1. MgMnScO4 (R-3m, no. 166): ML-r²SCAN+U predicted band-gap energy 1.30 eV
2. Sr3OF5 (C2/m, no. 12): ML-r²SCAN+U bulk elastic modulus 65 GPa
3. ScFe2Sn (Imm2, no. 44): ML-r2SCAN meta-GGA formation energy -0.13 eV per atom
4. bilayer SnCSbH3O3: ML-r²SCAN+rVV10 (remark: this method failed a lab check) interlayer separation energy 0.292 J/m²
5. Li5NbO5 (C2/m): ML-r2SCAN meta-GGA m_e* 1.09 mₑ
6. CsGaTe2 (I4/mcm): ML-r2SCAN meta-GGA predicted band-gap energy 1.26 eV
7. amorphous Co68B23Si9: ML-r2SCAN meta-GGA (remark: a learned potential made the glass) gravimetric density 7.83 g/cm^3
8. orthorhombic RuB2(100)/orthorhombic LaOS(111), fit 2: ML-r²SCAN+rVV10 with HSE06 band edges (remark: this method failed a lab check) n-type SBH 1.96 eV